Surrogate-model predictions

[surrogate r2SCAN+rVV10] tetragonal InGaSb2(001) [zincblende (100)] on a TiO2(100) [P42/mnm] substrate: interfacial work of separation = 0.54 J/m²
[surrogate r2SCAN+rVV10] R-3m Pt3Te4(0001) on C2/c NdNbO4(22-1) (remark: this method failed a lab check: work of separation): interfacial work of separation = 0.52 J/m²
[surrogate r2SCAN+rVV10] tetragonal NbIr(100) on a cubic GaAs(111)B substrate (remark: this method failed a lab check: work of separation): interfacial work of separation = 3.19 J/m²
[surrogate r2SCAN+rVV10] orthorhombic Ru5Si3(110) on a hexagonal NbN(10-11) substrate: interfacial work of separation = 4.68 J/m²
[surrogate r2SCAN+rVV10] orthorhombic BaAg2(011) on an orthorhombic RbO(011) substrate (remark: this method failed a lab check: work of separation): interfacial work of separation = 0.5 J/m²
[surrogate r2SCAN+rVV10] I41/a CaMoO4(001) on R-3m MgCN2(01-12): interfacial work of separation = 0.64 J/m²
[surrogate r2SCAN+rVV10] rhombohedral HgIn(10-14) on a cubic TaC(100) substrate: interfacial work of separation = 1.17 J/m²
[surrogate r2SCAN+rVV10] W(110) [Im-3m] on a rhombohedral RbSmSe2(10-14) substrate (remark: this method failed a lab check: work of separation): interfacial work of separation = 1.53 J/m²
[surrogate r2SCAN+rVV10] tetragonal WB(001) on a hexagonal GaN(10-10) substrate (remark: this method failed a lab check: work of separation): interfacial work of separation = 2.3 J/m²
[surrogate r2SCAN+rVV10] tetragonal SrMoO4(001) on a monoclinic ZnAs2(100) substrate: interfacial work of separation = 0.55 J/m²
[surrogate r2SCAN+rVV10] Fm-3m Au(110) on Cmcm ZrSi2(021): interfacial work of separation = 2.6 J/m²
[surrogate r2SCAN+rVV10] tetragonal TiAl3(101) on a cubic YPt2(111) substrate: interfacial work of separation = 3.84 J/m²
[surrogate r2SCAN+rVV10] Fm-3m Ar(100) on P-3m1 Sm2O2S(0001): interfacial work of separation = 0.15 J/m²
[surrogate r2SCAN+rVV10] cubic MgPd(110) on a tetragonal AlInAs2(100) [zincblende (110)] substrate (remark: this method failed a lab check: work of separation): interfacial work of separation = 1.44 J/m²
[surrogate r2SCAN+rVV10] Pm-3m TiRu(100) on Fd-3m TiW(110) [bcc (110)]: interfacial work of separation = 5.13 J/m²
[surrogate r2SCAN+rVV10] Fm-3m Co(100) on P6/mmm YSi2(10-10): interfacial work of separation = 3.77 J/m²